Estimated by a model fitted to DFT

According to ML-predicted HSE06 hybrid DFT, Ag_{Al}-F_{As} in cubic AlAs has a binding energy (positive if they attract) (between neutral defects) of 2.72 eV. At the ML-estimated r2SCAN meta-GGA level, the La–vacancy pair moving on the Ni sublattice in fluorite-type NiSi₂ shows a migration barrier of 3.75 eV. According to ML-predicted HSE06 hybrid DFT, C_{O}-Feᵢ in low quartz (SiO₂) (remark: shallow levels aren't counted) has a transition level below conduction band (-1/-2) of 0.85 eV. According to surrogate HSE06 hybrid DFT, V_{Ga}-Liᵢ in beta-Ga₂O₃ (remark: shallow levels aren't counted) has a transition level above valence band (-1/-2) of 1.71 eV. According to ML-HSE06 hybrid DFT, Mg_{Hf}-Zn_{Hf} in monoclinic HfZrO₄ [Pc] (chemically ordered alloy) (remark: shallow levels aren't counted) has a transition level above valence band (0/-1) of 1.18 eV. According to estimated r2SCAN meta-GGA, the Fe–vacancy pair moving on the Zn sublattice in zinc-blende ZnSe (q=-1) has a migration barrier of 1.35 eV. According to surrogate HSE06 hybrid DFT, Li on Ga's site next to interstitial O in wurtzite GaN [P63mc] has a binding energy (positive if they attract) (Fermi level at the conduction band's bottom) of -0.4 eV. According to ML-HSE06 hybrid DFT, N on O's site next to N on O's site in monoclinic HfO2 [P21/c] has a binding energy (positive if they attract) (N_O(-1) + N_O(-1) → N_O–N_O(-2)) of -0.29 eV. At the ML-HSE06 hybrid DFT level, the Ta–vacancy pair moving on the In sublattice in bixbyite In₂O₃ (q=-1) shows a migration barrier of 3.19 eV. At the estimated HSE06 hybrid DFT level, Nb on Al's site next to interstitial Li in wurtzite AlN [P63mc] (remark: shallow levels aren't counted) shows a transition level above valence band (0/-1) of 4.78 eV. According to estimated HSE06 hybrid DFT, Ag on Zr's site next to Y on Zr's site in monoclinic ZrO2 [P21/c] has a binding energy (positive if they attract) (Fermi level at the host's own trapped hole's level) of 0.68 eV. According to surrogate HSE06 hybrid DFT, P on Mg's site next to interstitial H in MgO [Fm-3m] (remark: shallow levels aren't counted) has a transition level below conduction band (0/-1) of 0.98 eV.